- Li₄Mg₄B₂IrRh₃ (Cccm): ML-r²SCAN plasmonic quality −ε1/ε2 at 633 nm 0.28
- SnAl₆Sc (P1̄): ML-r²SCAN reflectance (650 nm) 74.9 %
- Au₅Rh₂Ni₃V₅ (P2₁/m): ML-r²SCAN least unscreened plasma energy over polarisations 1.92 eV
- Ru₄Pd₄Ga₄MnLa₂ (Cmmm): ML-r²SCAN mean sound speed 2.68 km/s
- Sr₂As₂O₇ (C2/m), at 300 kelvin: ML-r²SCAN four phonon percent of heat carrying phonons scattering 29.0
- C₇H₁₁NO₄Se (P1̄): ML-r²SCAN r2SCAN gap without the coupling 3.54 eV
- SnBeNa₂O₄ (P2₁/c): ML-r²SCAN electron Frohlich coupling 2.05
- Cr₂N (P6₃/mmc), (101̄0)-oriented surface: ML-r²SCAN tensile surface stress averaged over directions 0.66 N/m
- HfGe (Fddd): ML-r²SCAN resistivity times mean free path along worst axis 28.6 ×10⁻¹⁶ Ω m²
- Cu₅Mn₃Na₆N₄ (P2/m): ML-r²SCAN wavelength (dip in reflectance) 534 nm
- Cs9Pt2N4I5 (C2/m): ML-r²SCAN+rVV10 Young's modulus 20.5 GPa
- SrVS₂O₈ (R3̄): ML-r²SCAN+U electron mass (along c) 8.8 m_e
- Ir₂Cs₃Ge₂ (I4/mmm): ML-r²SCAN+rVV10 states at Fermi level 0.511 per eV per atom
- Tl₃LaS₂N₂F₂ (C2/m): ML-r²SCAN elastic constant (C33) 56 GPa
- CuPd₃Ba₃ (C2/m): ML-r²SCAN elastic constant (C66) 17.2 GPa
- ordered In₀.₇₅Ga₀.₁₂₅Al₀.₁₂₅ (P4/mmm): ML-r²SCAN resistivity times mean free path along worst axis 8.1 ×10⁻¹⁶ Ω m²
- Mo₂W₄LiNa₃Se₈ (P1̄): ML-r²SCAN+rVV10 largest atomic moment 0.39 μB
- IrZrSi₂ (P1): ML-r²SCAN resistivity times mean free path along best axis 31.3 ×10⁻¹⁶ Ω m²
- AuAgCs₂H₆ (I4/mmm): ML-HSE predicted least direct gap 3.33 eV
- GaMgAg₂Te₄ (I4̄): ML-r²SCAN+rVV10 unscreened plasma energy of free electrons 2.31 eV
- Al₂Co₃Zr (P4/mmm): ML-r²SCAN elastic constant (C66) 115.3 GPa
- ZnBeSe2 (P41212): ML-r²SCAN+rVV10 longitudinal sound speed 4.89 km/s
- Ba3Al2P4 (C2/c): ML-r²SCAN+rVV10 shifted to the HSE06 gap efficiency of an ideal solar cell 0.5 μm thick by direct absorption 18.3 %
- C₁₅H₉Cl₂NO₃ (P1̄): ML-r²SCAN with spin–orbit coupling r2SCAN gap with the coupling 2.33 eV
- Ga4Ge2CP (P-3m1): ML-r²SCAN sunlight absorbed by an opaque piece 57.6 %
- MgGeIrO₆ (P3̄1c): ML-r²SCAN elastic constant (C12) 139 GPa
- Y2PtAu (P-62m): ML-r²SCAN interband ε2 (0.5 eV) 68
- TiMgRu₂ (Pmmm): ML-r²SCAN reflectance (633 nm) 48.0 %
- Pd₂CuZn₂ (Immm): ML-r²SCAN sunlight absorbed by an opaque piece 31.9 %
- TaInCa₄O₈ (Cmmm): ML-r²SCAN electronic polarisability 21.7 Å³ per formula unit
- Tb2Hf3Si (Fmmm): ML-r²SCAN interband ε2 (3 eV) 13.0
- Zn₃Lu₃Sb₄ (P6₃mc): ML-r²SCAN net magnetic moment 0.000 μB/atom